# Learned estimates of DFT results (not simulated directly)

## Ga₀.₇₅In₀.₂₅P/Ga₀.₈₁₂₅Al₀.₁₈₇₅Sb heterojunction grown on GaAs(001)
ML-HSE06 + SOC results
remark: this method failed a lab check
valence band offset E_v(first layer) − E_v(second layer): -1.40 eV